Surrogate-model predictions

monoclinic hafnia, Sc-Si pair (Sc<sub>Hf</sub>–Si<sub>Hf</sub>) by estimated HSE06 => binding energy (positive if they attract) (Sc_Hf(-1) + Si_Hf(+1) → Sc_Hf–Si_Hf(0)) 0.54 eV